Estimates for ideal, clean interfaces

ML-estimated r2SCAN+rVV10 predicts that Fm-3m La(100) on Fddd TiGe2(001) has a work of separation of 2.6 J/m².

ML-estimated r2SCAN+rVV10 gives a P6_3/mmc V2AlC (0001)/P4_2/mnm CoGa3 (111) junction a work of separation of 4.1 J/m².